Na2Cr2O7 [C2/c] by ML-r²SCAN → mean sound speed 2.50 km/s
Li₃Sc₄Se₈ [R3m] by ML-r²SCAN → mean sound speed 2.40 km/s
Co3SbSe3Br7 [P4/nmm] by ML-r2SCAN+rVV10 → mean sound speed 1.76 km/s
MgBa₂Ir₃ [P4/mmm] by ML-r²SCAN → mean sound speed 1.79 km/s
Ba2NiNb [R3m] by ML-r2SCAN+rVV10 → mean sound speed 1.33 km/s
EuMg₂Fe₃₁As₂P [C2/m] by ML-r²SCAN → mean sound speed 3.19 km/s
Sr₂As₂S₅ [P2₁/c] by ML-r²SCAN → mean sound speed 2.48 km/s
SrNi₂B₂O [I4/mmm] by ML-r²SCAN → mean sound speed 3.91 km/s
MgAl₂TiO₆ [P1] by ML-r²SCAN → mean sound speed 6.06 km/s
Ti4Ge3Si [Pm] by ML-r²SCAN → mean sound speed 4.24 km/s
Sr₂OsPt₃Al₄ [P-4m2] by ML-r²SCAN → mean sound speed 2.42 km/s
Hf₄Al₂N [Fd-3m] by ML-r²SCAN → mean sound speed 3.06 km/s